ML-r2SCAN+rVV10 predicts that the (0001) surface of ScInTe3 (R3m) has an E$_{surf}$ of 0.15 J/m².
ML-DFT-r2SCAN predicts that non-crystalline Ge$_{0.19}$Si$_{0.08}$As$_{0.08}$Te$_{0.65}$ (remark: a learned potential made the glass) has an ε(0) of 20.7.
ML-DFT-r2SCAN predicts that monoclinic Mg$_{11}$PbTe$_{12}$ (C2, monoclinic) (remark: without LO-TO splitting) has a highest optical phonon frequency at Γ of 279 cm^-1.
ML-DFT-r2SCAN predicts that Be on ZnTe(001) has an energy per unit interface area of 1.66 J/m².
ML-DFT-r2SCAN gives tetragonal HfSe (P4/nmm, tetragonal) an intrinsic resistivity at 300 K of 79 micro-ohm cm.
ML-DFT-r2SCAN gives monoclinic Mo$_{3}$Nb$_{6}$Ru(2 0 -1) surface (P2$_{1}$/m, monoclinic) a workfunction of 4.10 eV.
ML-r2SCAN+U predicts that Li5MnO4 (R3m) has a formation energy per atom of -2.06 eV atom⁻¹.
ML-DFT-HSE06 predicts that Zn2In2Bi (P4/mbm) has an estimated energy gap of 0.00 eV.
ML-r2SCAN with HSE06 band edges predicts that a carbon-on-europium antisite (C$_\text{Eu}$) in triclinic C$_{12}$H$_{12}$Eu$_{2}$O$_{16}$ (P-1, triclinic) (in the growth that favours it most) (remark: further charges may be stable) has a midgap formation energy of 3.05 eV.
ML-r2SCAN+rVV10 with HSE06 band edges predicts that Pd$_{2}$B(101)/InGaAs$_{2}$(001) [zincblende (100)] (remark: this method failed a lab check) has an E$_{c}$ − E$_{F}$ at the interface of 0.28 eV.
ML-DFT-r2SCAN predicts that rhombohedral Fe$_{4}$Pt$_{3}$(11-20) surface (R-3m, rhombohedral) has a workfunction of 4.76 eV.
ML-DFT-r2SCAN gives CaAg6O8 (Fm-3m) an estimated energy gap of 0.00 eV.